Predictions of a model fitted to DFT for real and hypothetical materials (not first-principles results):

When tetragonal TiCo5As [#123] is calculated with ML-DFT (r2SCAN), the solar-weighted absorptance of an optically thick sample is 39.7 %.
We ran ML-DFT (r2SCAN) on Mg8Al3Ni [R-3] and found that its solar-weighted absorptance of an optically thick sample is 20.9 %.
When tetragonal Y2Pd2Ag [#127] is calculated with ML-DFT (r2SCAN), the solar-weighted absorptance of an optically thick sample is 39.8 %.
When monoclinic Pd13Ge2 [#12] is calculated with ML-DFT (r2SCAN), the solar-weighted absorptance of an optically thick sample is 32.3 %.
When orthorhombic HfPdFe [#62] is calculated with ML-DFT (r2SCAN), the solar-weighted absorptance of an optically thick sample is 42.5 %.
When tetragonal Tm3Mn7Be39V3 [#127] is calculated with ML-DFT (r2SCAN), the solar-weighted absorptance of an optically thick sample is 43.5 %.
We ran ML-DFT (r2SCAN) on Zn2Bi2H7 [C2/m] and found that its solar-weighted absorptance of an optically thick sample is 63.5 %.
When orthorhombic DyCu2Al5 [#71] is calculated with ML-DFT (r2SCAN), the solar-weighted absorptance of an optically thick sample is 37.0 %.
We ran ML-r2SCAN+rVV10 on orthorhombic AuHfTe2 [#38] and found that its solar-weighted absorptance of an optically thick sample is 53.7 %.
We ran ML-DFT (r2SCAN) on Y6Mg5Au [Cmmm] and found that its solar-weighted absorptance of an optically thick sample is 43.9 %.
We ran ML-DFT (r2SCAN) on monoclinic Mg2AgAl2 [#15] and found that its solar-weighted absorptance of an optically thick sample is 23.0 %.
We ran ML-DFT (r2SCAN) on orthorhombic Y2Ir5B4 [#69] and found that its solar-weighted absorptance of an optically thick sample is 49.0 %.
When hexagonal Zr2Cu3Ga [#194] is calculated with ML-DFT (r2SCAN), the solar-weighted absorptance of an optically thick sample is 39.4 %.
We ran ML-r2SCAN+U on cubic BaSrPbFeO6 [#216] and found that its solar-weighted absorptance of an optically thick sample is 73.2 %.
We ran ML-DFT (r2SCAN) on tetragonal Ca2CoGaO [#123] and found that its solar-weighted absorptance of an optically thick sample is 47.3 %.
We ran ML-DFT (r2SCAN) on BaIrZn2 [R3m] and found that its solar-weighted absorptance of an optically thick sample is 42.5 %.